Estimates, from a fitted model

Each compound, then its ML-estimated volume per atom [Å³]
Lu3Te4FO12, 15.23
AgH4IN2O2V5, 10.96
KIn2Cl7, 28.3
CaFeGe, 19.83
Na2Zn3S4O12, 13.85
HfCo2Ge2, 14.38
H6NC6BrO6, 10.96
Na3Gd4Al3Se6O24, 13.35
Nb10Be2Ta13, 17.42
CaCs3Br5, 41.0
CsYO2, 18.43
Ga2Cr3Tb3Si, 19.40
K0.99Cr0.6Ti1.4O4, 12.87
SmCl3O6 (P2/c, No. 13), 16.92
O9Si2SnSr3, 13.32
Mn7Si, 12.22
Bi7S3IO7, 20.2
BiNa6Se6, 26.2
Ru5NiSi17O16, 13.54
Ga3SrCsH12 (Pna21, No. 33), 15.74
BaP12In4, 22.2
Hg5I6S2, 35.0
WRu2 (Fd-3m, No. 227), 14.35
ScLi2RbO3, 13.44
Yb6PH3O13, 11.52
LiCs5Ge2Se7, 35.9
HoIO, 23.5
Al2Br2O7Zn3Zr, 15.59
TaNaTe3, 29.7
BiO2F3, 15.02
CuSbPtS2, 18.82
CsPHO3F, 16.34